# A fitted model's guesses (not first-principles results)

| formula | theory | remark | threshold shift [V] |
|---|---|---|---|
| a-SiO2/(Be,Nb)O_x/a-HfO2 (Be:Nb = 75:25 in the interlayer) | ML-r2SCAN | a learned potential made the glass; this method failed a lab check; the HfO2 is largely crystalline | 0.086 |
| (Ba,Ho)O_x-inserted amorphous SiO2/HfO2 at a cation dose of 10.9×10¹⁴ cm⁻² (50% Ba, 50% Ho) | ML-r2SCAN | a learned potential made the glass; this method failed a lab check; the HfO2 is largely crystalline | -0.921 |
| a-SiO2/(Ba,Ho)O_x/a-HfO2 (Ba:Ho = 75:25 in the interlayer) | ML-r2SCAN | a learned potential made the glass; this method failed a lab check; the HfO2 is largely crystalline | -1.149 |
| a-SiO2/(Lu,Ga)O_x/a-HfO2 (Lu:Ga = 75:25 in the interlayer) | ML-r2SCAN | a learned potential made the glass; this method failed a lab check; the HfO2 is largely crystalline | -0.171 |
| amorphous SiO2/HfO2 with an oxide layer of 75% Yb and 25% Ba | ML-r2SCAN | a learned potential made the glass; this method failed a lab check; the HfO2 is largely crystalline | -0.629 |
| a-SiO2/(Li,Mg)O_x/a-HfO2 (Li:Mg = 50:50 in the interlayer) | ML-r2SCAN | a learned potential made the glass; this method failed a lab check; the HfO2 is largely crystalline | -0.658 |
| amorphous SiO2/HfO2 with an oxide layer of 75% Mg and 25% Gd | ML-r2SCAN | a learned potential made the glass; this method failed a lab check; the HfO2 is largely crystalline | -0.375 |
| amorphous SiO2–HfO2 dielectric stack whose strontium oxide interlayer contains 10.9×10¹⁴ cations per square centimetre | ML-r2SCAN | a learned potential made the glass; this method failed a lab check; the HfO2 is largely crystalline | -1.148 |
| a-SiO2/(Mg,In)O_x/a-HfO2 (Mg:In = 75:25 in the interlayer) | ML-r2SCAN | a learned potential made the glass; this method failed a lab check; the HfO2 is largely crystalline | -0.320 |
| a-SiO2/(Li,Zr)O_x/a-HfO2 (Li:Zr = 75:25 in the interlayer) | ML-r2SCAN | a learned potential made the glass; this method failed a lab check; the HfO2 is largely crystalline | -0.739 |
| a-SiO2/(C,Ta)O_x/a-HfO2 (C:Ta = 75:25 in the interlayer) | ML-r2SCAN | a learned potential made the glass; this method failed a lab check; the HfO2 is largely crystalline | -0.512 |
| a-SiO2/(Ge,Sc)O_x/a-HfO2 (Ge:Sc = 75:25 in the interlayer) | ML-r2SCAN | a learned potential made the glass; this method failed a lab check; the HfO2 is largely crystalline | -0.074 |
| a-SiO2/(Tl,Ga)O_x/a-HfO2 (Tl:Ga = 75:25 in the interlayer) | ML-r2SCAN | a learned potential made the glass; this method failed a lab check; the HfO2 is largely crystalline | -1.036 |
| a-SiO2/(Pm,Sc)O_x/a-HfO2 (Pm:Sc = 50:50 in the interlayer) | ML-r2SCAN | a learned potential made the glass; this method failed a lab check; the HfO2 is largely crystalline | -0.362 |
| a-SiO2/(U,La)O_x/a-HfO2 (U:La = 75:25 in the interlayer) | ML-r2SCAN | a learned potential made the glass; this method failed a lab check; the HfO2 is largely crystalline | -0.266 |
| amorphous SiO2/HfO2 with an oxide layer of 75% Y and 25% Pa | ML-r2SCAN | a learned potential made the glass; this method failed a lab check; the HfO2 is largely crystalline | -0.267 |
| a-SiO2/(Ag,Be)O_x/a-HfO2 (Ag:Be = 50:50 in the interlayer) | ML-r2SCAN | a learned potential made the glass; this method failed a lab check; the HfO2 is largely crystalline | -0.625 |
| amorphous SiO2/HfO2 with an oxide layer of 75% Sm and 25% Zr | ML-r2SCAN | a learned potential made the glass; this method failed a lab check; the HfO2 is largely crystalline | -0.396 |
| a-SiO2/(Nb,Tl)O_x/a-HfO2 (Nb:Tl = 50:50 in the interlayer) | ML-r2SCAN | a learned potential made the glass; this method failed a lab check; the HfO2 is largely crystalline | -0.640 |
| a-SiO2/(Ga,Rb)O_x/a-HfO2 (Ga:Rb = 75:25 in the interlayer) | ML-r2SCAN | a learned potential made the glass; this method failed a lab check; the HfO2 is largely crystalline | -0.564 |
| a-SiO2/(Rb,Zr)O_x/a-HfO2 (Rb:Zr = 50:50 in the interlayer) | ML-r2SCAN | a learned potential made the glass; this method failed a lab check; the HfO2 is largely crystalline | -1.154 |
| a-SiO2/(P,Li)O_x/a-HfO2 (P:Li = 75:25 in the interlayer) | ML-r2SCAN | a learned potential made the glass; this method failed a lab check; the HfO2 is largely crystalline | -0.706 |
| stack with Te oxide between amorphous SiO2 and amorphous HfO2 | ML-r2SCAN | a learned potential made the glass; this method failed a lab check; the HfO2 is largely crystalline | -0.913 |
| amorphous SiO2/HfO2 with an oxide layer of 75% Te and 25% Ca | ML-r2SCAN | a learned potential made the glass; this method failed a lab check; the HfO2 is largely crystalline | -0.814 |
| a-SiO2/(Cd,B)O_x/a-HfO2 (Cd:B = 75:25 in the interlayer) | ML-r2SCAN | a learned potential made the glass; this method failed a lab check; the HfO2 is largely crystalline | -0.509 |
| a-SiO2/(Zr,Ce)O_x/a-HfO2 (Zr:Ce = 75:25 in the interlayer) | ML-r2SCAN | a learned potential made the glass; this method failed a lab check; the HfO2 is largely crystalline | -0.294 |
| a-SiO2/(U,Al)O_x/a-HfO2 (U:Al = 75:25 in the interlayer) | ML-r2SCAN | a learned potential made the glass; this method failed a lab check; the HfO2 is largely crystalline | -0.115 |
| a-SiO2/(La,Pm)O_x/a-HfO2 (La:Pm = 75:25 in the interlayer) | ML-r2SCAN | a learned potential made the glass; this method failed a lab check; the HfO2 is largely crystalline | -0.626 |
| a-SiO2/(Ba,Tc)O_x/a-HfO2 (Ba:Tc = 75:25 in the interlayer) | ML-r2SCAN | a learned potential made the glass; this method failed a lab check; the HfO2 is largely crystalline | -1.055 |
| a-SiO2/(Pr,Ta)O_x/a-HfO2 (Pr:Ta = 50:50 in the interlayer) | ML-r2SCAN | a learned potential made the glass; this method failed a lab check; the HfO2 is largely crystalline | -0.326 |
| a-SiO2/(Ca,Mo)O_x/a-HfO2 (Ca:Mo = 75:25 in the interlayer) | ML-r2SCAN | a learned potential made the glass; this method failed a lab check; the HfO2 is largely crystalline | -0.673 |
| a-SiO2/(Pb,Zr)O_x/a-HfO2 (Pb:Zr = 50:50 in the interlayer) | ML-r2SCAN | a learned potential made the glass; this method failed a lab check; the HfO2 is largely crystalline | -0.528 |